Surrogate-model predictions

ML-HSE06 predicts that an iron–aluminum defect pair (Fe_Zn–Al_Zn) in zinc monoselenide has a binding energy of the complex (neutral defects, > 0 is attractive) of 0.12 eV. ML-r2SCAN predicts that V_Co-mediated Sc_Co diffusion in cubic cobalt disilicide (No. 225) (fluorite-type) has a migration barrier of 2.62 eV. estimated HSE06 gives interstitial Cu next to interstitial Cu in alpha-quartz SiO2 (P3221) (remark: shallow levels aren't counted) a transition level ε(3+/2+) measured down from the CBM of 6.88 eV. ML-HSE06 predicts that Mn on Al's site next to Zr on Al's site in α-Al2O3 (R-3c) (remark: shallow levels aren't counted) has a transition level ε(2−/3−) measured from the VBM of 8 eV. ML-predicted HSE06 predicts that Au on Si's site next to interstitial Cu in diamond cubic Si (Fd-3m) has a binding energy of the complex (n-type limit, E_F = E_c, > 0 is attractive) of 1.16 eV. estimated HSE06 gives a gallium–arsenic defect pair (Ga_In–As_In) in bixbyite diindium trioxide a binding energy of the complex (neutral defects, > 0 is attractive) of 0.09 eV. ML-predicted HSE06 predicts that a zirconium–lanthanum defect pair (Zr_Zn–La_Zn) in zinc monoxide has a binding energy of the complex (neutral defects, > 0 is attractive) of -0.53 eV. surrogate r2SCAN predicts that Si migration by the interstitial mechanism in Cu2O (Pn-3m) (cuprite, charge +2) has a migration barrier of 0.75 eV. estimated HSE06 gives a nitrogen–sulfur defect pair (N_i–S_O) in monoclinic hafnium zirconate (No. 7) (ordered arrangement of the alloy atoms) (remark: shallow levels aren't counted) a transition level ε(2−/3−) measured from the VBM of 5.43 eV. ML-predicted HSE06 gives a lanthanum–beryllium defect pair (La_Al–Be_Al) in aluminium nitride (remark: shallow levels aren't counted) a transition level ε(+/0) measured from the VBM of 0.64 eV. ML-HSE06 predicts that a copper–copper defect pair (Cu_Sn–Cu_Sn) in tetragonal rutile tin(IV) oxide has a binding energy of the complex ((Cu_Sn–Cu_Sn)⁰ from Cu_Sn⁰ + Cu_Sn⁰, > 0 is attractive) of 1.45 eV. ML-HSE06 gives Nb on Ga's site next to a vacancy of Ga in wurtzite GaN (P63mc) a binding energy of the complex (n-type limit, E_F = E_c, > 0 is attractive) of 1.73 eV. surrogate HSE06 predicts that a chromium–chromium defect pair (Cr_i–Cr_i) in 4H-carborundum has a binding energy of the complex ((Cr_i–Cr_i)⁺ from Cr_i⁰ + Cr_i⁺, > 0 is attractive) of 1.53 eV. estimated HSE06 gives a tin–nitrogen defect pair (Sn_Si–N_O) in hafnon (hafnium(IV) silicate) (remark: shallow levels aren't counted) a transition level ε(+/0) measured from the VBM of 1.68 eV. ML-predicted HSE06 gives a vacancy–tungsten defect pair (V_In–W_In) in indium monophosphide a binding energy of the complex ((W_In–V_In)⁺ from W_In²⁺ + V_In⁻, > 0 is attractive) of 1.7 eV. estimated HSE06 predicts that a vacancy–silicon defect pair (V_S–Si_Mo) in 2H-moly disulfide has a binding energy of the complex ((Si_Mo–V_S)⁻ from Si_Mo⁻ + V_S⁰, > 0 is attractive) of 0.71 eV. ML-estimated HSE06 predicts that W migration by the interstitial mechanism in ZrO2 (P42/nmc) (tetragonal, charge +4) has a migration barrier of 2.35 eV. ML-estimated HSE06 predicts that a chlorine–aluminum defect pair (Cl_O–Al_Si) in sinoite (disilicon dinitride oxide) has a binding energy of the complex ((Al_Si–Cl_O)²⁻ from Al_Si⁻ + Cl_O⁻, > 0 is attractive) of -0.39 eV. ML-predicted HSE06 gives interstitial titanium (Ti_i) diffusion in monoclinic hafnium(IV) oxide (No. 14) (monoclinic, triply positive) a migration barrier of 2.64 eV. ML-estimated HSE06 predicts that a titanium–carbon defect pair (Ti_Mg–C_O) in magnesium monoxide (remark: shallow levels aren't counted) has a transition level ε(2+/+) measured from the VBM of 2.08 eV. ML-predicted HSE06 gives a vacancy–strontium defect pair (V_In–Sr_In) in monoclinic indium gallium zinc oxide (No. 10) (ordered arrangement of the alloy atoms) a binding energy of the complex ((Sr_In–V_In)⁺ from Sr_In⁺ + V_In⁰, > 0 is attractive) of 1.74 eV. ML-predicted HSE06 predicts that a beryllium–sodium defect pair (Be_i–Na_Cd) in cadmium(II) telluride has a binding energy of the complex (neutral defects, > 0 is attractive) of 2.36 eV. ML-estimated HSE06 predicts that La on B's site next to Mn on B's site in h-BN (P63/mmc) has a binding energy of the complex ((La_B–Mn_B)⁻ from La_B⁰ + Mn_B⁻, > 0 is attractive) of 0.73 eV. ML-predicted HSE06 predicts that a titanium–copper defect pair (Ti_Ga–Cu_Ga) in beta-gallium sesquioxide has a binding energy of the complex ((Cu_Ga–Ti_Ga)⁰ from Cu_Ga⁻ + Ti_Ga⁺, > 0 is attractive) of 0.67 eV.